compound  method  remark  valence offset (film less substrate) [eV]
Ar(111)/trigonal SiO₂(101̄0) interface  ML-r²SCAN+rVV10 with HSE06 band edges  -  -0.73
zinc-blende BN(110)/Sb₂S₃(100) interface  ML-r²SCAN+rVV10 with HSE06 band edges  -  -1.44
SnF₃(110)/GdVO₄(100) interface  ML-r²SCAN+rVV10 with HSE06 band edges  4f levels left out  1.03
cubic PbTiO₃(100)/LaInO₃(100) interface  ML-r²SCAN+rVV10 with HSE06 band edges  -  0.68